ML-HSE06 + SOC predicts that a MgS0.3125Se0.6875/AlSb heterostructure on a (001) InP substrate (remark: this method failed a lab check) has a valence band offset E_v(MgS0.3125Se0.6875) − E_v(AlSb) of -2.48 eV.
ML-HSE06 + SOC gives an In0.9375Al0.0625As/AlSb heterostructure on a (001) ZnTe substrate (remark: this method failed a lab check) a valence band offset E_v(In0.9375Al0.0625As) − E_v(AlSb) of -0.30 eV.
ML-HSE06 + SOC gives a Si0.28125Ge0.71875/Ge heterostructure on a (001) Si0.5Ge0.5 substrate (remark: this method failed a lab check) a valence band offset E_v(Si0.28125Ge0.71875) − E_v(Ge) of -0.30 eV.
ML-HSE06 + SOC gives a GaAs0.6875Sb0.3125/AlP heterostructure on a (001) In0.125Ga0.875As substrate (remark: this method failed a lab check) a valence band offset E_v(GaAs0.6875Sb0.3125) − E_v(AlP) of 1.29 eV.
ML-HSE06 + SOC gives an In0.375Ga0.625Sb/In0.4375Ga0.5625Sb heterostructure on a (001) In0.625Al0.375As substrate (remark: this method failed a lab check) a valence band offset E_v(In0.375Ga0.625Sb) − E_v(In0.4375Ga0.5625Sb) of -0.02 eV.
ML-HSE06 + SOC predicts that an AlAs0.9375Sb0.0625/GaAs heterostructure on a (001) AlAs0.75P0.25 substrate (remark: this method failed a lab check) has a valence band offset E_v(AlAs0.9375Sb0.0625) − E_v(GaAs) of -0.41 eV.
ML-HSE06 + SOC gives an In0.3125Al0.6875As0.75P0.25/In0.4375Al0.5625As0.5P0.5 heterostructure on a (110) GaAs substrate (remark: this method failed a lab check) a valence band offset E_v(In0.3125Al0.6875As0.75P0.25) − E_v(In0.4375Al0.5625As0.5P0.5) of 0.08 eV.
ML-HSE06 + SOC gives a Zn0.0625Cd0.0625Mg0.875S/Si0.46875Ge0.40625Sn0.125 heterostructure on a (001) Ge substrate (remark: this method failed a lab check) a valence band offset E_v(Zn0.0625Cd0.0625Mg0.875S) − E_v(Si0.46875Ge0.40625Sn0.125) of -2.35 eV.
ML-HSE06 + SOC predicts that In0.8125Al0.1875As0.5625P0.4375/In0.1875Ga0.8125As0.625P0.375 on GaAs(110) (remark: this method failed a lab check) has a valence band offset E_v(In0.8125Al0.1875As0.5625P0.4375) − E_v(In0.1875Ga0.8125As0.625P0.375) of 0.13 eV.
ML-HSE06 + SOC predicts that In0.4375Ga0.5625As0.25P0.75/AlAs0.375Sb0.625 on InP(001) (remark: this method failed a lab check) has a valence band offset E_v(In0.4375Ga0.5625As0.25P0.75) − E_v(AlAs0.375Sb0.625) of -0.28 eV.
ML-HSE06 + SOC gives an In0.25Ga0.75P/InAs0.5P0.5 heterostructure on a (001) In0.375Ga0.625P substrate (remark: this method failed a lab check) a valence band offset E_v(In0.25Ga0.75P) − E_v(InAs0.5P0.5) of -0.54 eV.
ML-HSE06 + SOC gives GaAs/Al0.5625Ga0.4375As on Ge(001) (remark: this method failed a lab check) a valence band offset E_v(GaAs) − E_v(Al0.5625Ga0.4375As) of 0.33 eV.
ML-HSE06 + SOC gives a Zn0.25Cd0.75S0.875Se0.125/InAs0.125P0.875 heterostructure on a (001) InP substrate (remark: this method failed a lab check) a valence band offset E_v(Zn0.25Cd0.75S0.875Se0.125) − E_v(InAs0.125P0.875) of -0.82 eV.
ML-HSE06 + SOC predicts that an In0.8125Al0.1875As0.5P0.5/In0.875Ga0.125As heterostructure on a (001) InP substrate (remark: this method failed a lab check) has a valence band offset E_v(In0.8125Al0.1875As0.5P0.5) − E_v(In0.875Ga0.125As) of -0.40 eV.
ML-HSE06 + SOC predicts that a GaAs0.0625Sb0.9375/Cd0.125Mg0.875Se heterostructure on a (001) InP substrate (remark: this method failed a lab check) has a valence band offset E_v(GaAs0.0625Sb0.9375) − E_v(Cd0.125Mg0.875Se) of 2.42 eV.
ML-HSE06 + SOC predicts that an In0.125Ga0.875As/In0.3125Ga0.6875P heterostructure on a (001) Al0.375Ga0.625As substrate (remark: this method failed a lab check) has a valence band offset E_v(In0.125Ga0.875As) − E_v(In0.3125Ga0.6875P) of 0.45 eV.
ML-HSE06 + SOC predicts that a Si0.15625Ge0.84375/ZnSe heterostructure on a (110) GaAs substrate (remark: this method failed a lab check) has a valence band offset E_v(Si0.15625Ge0.84375) − E_v(ZnSe) of 1.51 eV.
ML-HSE06 + SOC predicts that an In0.875Ga0.125N/Al0.5625Ga0.4375N heterostructure on a (0001) GaN substrate (remark: this method failed a lab check) has a valence band offset E_v(In0.875Ga0.125N) − E_v(Al0.5625Ga0.4375N) of 1.11 eV.
ML-HSE06 + SOC gives an In0.25Ga0.75N/InAs heterostructure on a (0001) GaN substrate (remark: this method failed a lab check) a valence band offset E_v(In0.25Ga0.75N) − E_v(InAs) of -0.90 eV.
ML-HSE06 + SOC gives an In0.125Ga0.875N/In0.0625Ga0.9375N heterostructure on a (10−10) AlN substrate (remark: this method failed a lab check) a valence band offset E_v(In0.125Ga0.875N) − E_v(In0.0625Ga0.9375N) of 0.08 eV.
ML-HSE06 + SOC predicts that an In0.75Ga0.25As0.4375P0.5625/GaAs0.5625Sb0.4375 heterostructure on a (001) InP substrate (remark: this method failed a lab check) has a valence band offset E_v(In0.75Ga0.25As0.4375P0.5625) − E_v(GaAs0.5625Sb0.4375) of -0.55 eV.
ML-HSE06 + SOC gives an AlSb/In0.5Al0.5Sb heterostructure on a (001) GaAs substrate (remark: this method failed a lab check) a valence band offset E_v(AlSb) − E_v(In0.5Al0.5Sb) of -0.36 eV.
ML-HSE06 + SOC gives Zn0.0625Cd0.9375Te/CdTe on CdTe(001) (remark: this method failed a lab check) a valence band offset E_v(Zn0.0625Cd0.9375Te) − E_v(CdTe) of 0.01 eV.
ML-HSE06 + SOC gives a Ge/MgSe heterostructure on a (110) In0.17Ga0.83As substrate (remark: this method failed a lab check) a valence band offset E_v(Ge) − E_v(MgSe) of 2.30 eV.
ML-HSE06 + SOC gives a Zn0.1875Cd0.8125Te/CdTe heterostructure on a (110) CdTe substrate (remark: this method failed a lab check) a valence band offset E_v(Zn0.1875Cd0.8125Te) − E_v(CdTe) of 0.02 eV.
ML-HSE06 + SOC predicts that an In0.5Al0.5As0.875P0.125/In0.6875Al0.3125As heterostructure on a (001) GaAs substrate (remark: this method failed a lab check) has a valence band offset E_v(In0.5Al0.5As0.875P0.125) − E_v(In0.6875Al0.3125As) of -0.25 eV.
ML-HSE06 + SOC gives AlAs0.25P0.75/AlP on Ge(110) (remark: this method failed a lab check) a valence band offset E_v(AlAs0.25P0.75) − E_v(AlP) of 0.12 eV.
ML-HSE06 + SOC gives an InAs0.75P0.25/MgS0.5625Te0.4375 heterostructure on a (001) GaSb substrate (remark: this method failed a lab check) a valence band offset E_v(InAs0.75P0.25) − E_v(MgS0.5625Te0.4375) of 0.87 eV.
ML-HSE06 + SOC predicts that an AlAs/AlAs heterostructure on a (110) InAs0.875P0.125 substrate (remark: this method failed a lab check) has a valence band offset E_v(first layer) − E_v(second layer) of 0.00 eV.
ML-HSE06 + SOC gives an In0.8125Ga0.1875As/ZnSe0.375Te0.625 heterostructure on a (001) InP substrate (remark: this method failed a lab check) a valence band offset E_v(In0.8125Ga0.1875As) − E_v(ZnSe0.375Te0.625) of 0.30 eV.
ML-HSE06 + SOC gives In0.3125Ga0.6875P/GaAs0.5625Sb0.4375 on GaAs(001) (remark: this method failed a lab check) a valence band offset E_v(In0.3125Ga0.6875P) − E_v(GaAs0.5625Sb0.4375) of -0.99 eV.
ML-HSE06 + SOC predicts that Al0.3125Ga0.6875Sb/In0.3125Al0.125Ga0.5625Sb on InP0.75Sb0.25(001) (remark: this method failed a lab check) has a valence band offset E_v(Al0.3125Ga0.6875Sb) − E_v(In0.3125Al0.125Ga0.5625Sb) of -0.20 eV.